Estimates, from a fitted model

# ML-estimated formation enthalpy [eV/atom]; ML-estimated Debye characteristic temperature [K]; ML-estimated bulk modulus [GPa]; ML-estimated thermal conductivity [W/(m K)]; ML-estimated Vickers hardness [GPa]
Mo2Au2O7 | -1.3, 219, 56, 2.18, 3.65
Cd0.8Ag0.2As2S4 | -0.28, 208, 27, 1.11, 1.08
Cd3XeF8 | -2.0, 233, 61, 1.22, 1.90
Ta3Ge | -0.24, 257, 200, 11.6, 9.4
K2TiBr6 | -1.7, 146, 15, 0.61, 0.84
Li6PbO5 | -1.9, 516, 80, 3.67, 3.59
SiH4 | 0.03, 221, 3.5, 6.9, 0.98
P3Pt2 (P-3m1, #164) | -0.55, 330, 170, 14.3, 9.0
Tl3Hg15Sb6Te4Cl13 | -0.54, 125, 27, 0.335, 0.67
Si2Pd | -0.33, 353, 140, 29.5, 8.1
K2NdAlF8 | -3.9, 370, 56, 1.75, 2.50
Na2Mg6Ge3SeO16 | -2.4, 543, 100, 2.97, 7.0
Li2RbN | -0.21, 271, 25, 2.99, 2.29
FePb3 | 0.15, 140, 50, 6.1, 1.26
Mn2TeF14 | -2.2, 252, 18, 1.41, 2.28
Hf2CoPt5 | -1.0, 309, 240, 9.5, 5.1
K2RuO3 | -1.5, 293, 50, 2.41, 3.57
Ba3Y2Sb6Se15 | -1.1, 191, 34, 0.494, 1.34
GeTiFe2 | -0.46, 569, 200, 19.6, 8.4
ZnHIO | -1.1, 178, 24, 1.64, 1.53
FeCu2PbSe4 | -0.32, 197, 54, 1.87, 1.56
SnF3 | -2.5, 222, 37, 1.81, 2.36
KCaN | -0.49, 337, 48, 3.51, 2.72
Zn2Cd | -0.01, 271, 56, 95, 0.53
Mo0.88V0.12 | -0.07, 450, 250, 119, 3.43
Ni3P2 | -0.53, 407, 180, 20.2, 4.99
PbCa8N6 | -0.9, 406, 77, 2.56, 4.89
Ca2NiWS1.8O4.2 | -2.2, 347, 100, 2.51, 5.3
Ni34Te11 | -0.16, 267, 130, 17.1, 3.40
YAgGe | -0.70, 336, 90, 2.44, 3.95
YTeBr | -1.8, 175, 24, 2.17, 1.52
GdPd2 | -0.9, 233, 120, 16.8, 4.06